A fitted model's guesses for materials that may not exist (not calculations)

1. orthorhombic La3Li3Te4Se2 (space group Pmmn), at T = 300 K: ML-r2SCAN+rVV10 isotopically pure lattice thermal conductivity 2.32 W/(m K)
2. monoclinic Ge2SnTe6 (space group C2/c): ML-r2SCAN+rVV10 mean lattice thermal conductivity with one isotope of each element at 300 K by the Boltzmann equation in r2SCAN 0.54 W/(m K)
3. orthorhombic Zn2TeS (space group Pca2_1), temperature: 300: ML-r2SCAN+rVV10 mean lattice thermal conductivity with one isotope of each element at 300 K by the Boltzmann equation in r2SCAN 12.5 W/(m K)
4. tetragonal GaAuRb2S4 (space group I-42m): ML-r2SCAN mean lattice thermal conductivity with one isotope of each element at 300 K by the Boltzmann equation in r2SCAN 1.25 W/(m K)
5. orthorhombic Hg2Mg2S3O (space group Pmn2_1), at T = 300 K: ML-r2SCAN+rVV10 isotopically pure lattice thermal conductivity 1.19 W/(m K)
6. PrP3O9 (space group C2221): ML-r2SCAN mean lattice thermal conductivity with one isotope of each element at 300 K by the Boltzmann equation in r2SCAN 1.36 W/(m K)
7. monoclinic Re2FeSr4O12 (space group Pc), at T = 300 K: ML-r2SCAN+U isotopically pure lattice thermal conductivity 1.73 W/(m K)
8. Ag2SrSiTe4 (space group I-42m): ML-r2SCAN mean lattice thermal conductivity with one isotope of each element at 300 K by the Boltzmann equation in r2SCAN 0.42 W/(m K)
9. tetragonal NbMnSbO6 (space group P4_2nm), at T = 300 K: ML-r2SCAN+U isotopically pure lattice thermal conductivity 10.4 W/(m K)
10. Cs2Cd3Te4 (space group P2/c), at 300 K: ML-r2SCAN+rVV10 isotopically pure lattice thermal conductivity 0.40 W/(m K)
11. AlGeSbO6 (space group P42nm), at 300 K: ML-r2SCAN isotopically pure lattice thermal conductivity 30.9 W/(m K)
12. rhombohedral Bi2InAl2La3O12 (space group R3), at T = 300 K: ML-r2SCAN+U isotopically pure lattice thermal conductivity 2.02 W/(m K)
13. tetragonal TiNiBaO4 (space group I4mm), at T = 300 K: ML-r2SCAN isotopically pure lattice thermal conductivity 4.1 W/(m K)
14. orthorhombic BiBe2O6P (space group Pnma), at T = 300 K: ML-r2SCAN isotopically pure lattice thermal conductivity 4.2 W/(m K)
15. CsCuZrS3 (space group Cmcm), temperature: 300: ML-r2SCAN+rVV10 mean lattice thermal conductivity with one isotope of each element at 300 K by the Boltzmann equation in r2SCAN 2.75 W/(m K)
16. KNiBr3 (space group P63/mmc), at 300 K: ML-r2SCAN+U+rVV10 isotopically pure lattice thermal conductivity 0.93 W/(m K)
17. Zn3GaN3 (space group P2/m), at 300 K: ML-r2SCAN isotopically pure lattice thermal conductivity 3.3 W/(m K)
18. triclinic Ti2CrTl2S6 (space group P-1): ML-r2SCAN mean lattice thermal conductivity with one isotope of each element at 300 K by the Boltzmann equation in r2SCAN 1.14 W/(m K)
19. monoclinic Mg4NCl5 (space group C2/m), at T = 300 K: ML-r2SCAN isotopically pure lattice thermal conductivity 3.06 W/(m K)
20. orthorhombic MgCoO5Mo (space group P2_12_12_1), at T = 300 K: ML-r2SCAN isotopically pure lattice thermal conductivity 2.12 W/(m K)
21. monoclinic CrAlAc3S7 (space group P2_1), at T = 300 K: ML-r2SCAN isotopically pure lattice thermal conductivity 0.85 W/(m K)
22. NaP4N7 (space group C2/c), temperature: 300: ML-r2SCAN mean lattice thermal conductivity with one isotope of each element at 300 K by the Boltzmann equation in r2SCAN 19.8 W/(m K)
23. monoclinic MnCoNaRbSe3 (space group Cm), at T = 300 K: ML-r2SCAN isotopically pure lattice thermal conductivity 0.82 W/(m K)
24. rhombohedral Hg3B2O6 (space group R-3c), at T = 300 K: ML-r2SCAN isotopically pure lattice thermal conductivity 2.01 W/(m K)
25. triclinic CaSr3Rb4I3F9 (space group P-1), temperature: 300: ML-r2SCAN mean lattice thermal conductivity with one isotope of each element at 300 K by the Boltzmann equation in r2SCAN 0.73 W/(m K)
26. Ba2ScNbO6 (space group Fm-3m): ML-r2SCAN mean lattice thermal conductivity with one isotope of each element at 300 K by the Boltzmann equation in r2SCAN 7.0 W/(m K)
27. Cu2ZnO4 (space group I41/amd), at 300 K: ML-r2SCAN isotopically pure lattice thermal conductivity 26.2 W/(m K)
28. tetragonal Bi4Na5Si4O16F (space group I-4), at T = 300 K: ML-r2SCAN isotopically pure lattice thermal conductivity 1.09 W/(m K)
29. orthorhombic CaZn3S4 (space group Cmmm), at T = 300 K: ML-r2SCAN+rVV10 isotopically pure lattice thermal conductivity 2.63 W/(m K)
30. monoclinic Sm3SbO3 (space group C2/m), at T = 300 K: ML-r2SCAN+U isotopically pure lattice thermal conductivity 2.61 W/(m K)
31. orthorhombic Ga2CaO4 (space group Imma), at T = 300 K: ML-r2SCAN isotopically pure lattice thermal conductivity 9.4 W/(m K)
32. rhombohedral SnMgTlKO4 (space group R3c): ML-r2SCAN mean lattice thermal conductivity with one isotope of each element at 300 K by the Boltzmann equation in r2SCAN 1.79 W/(m K)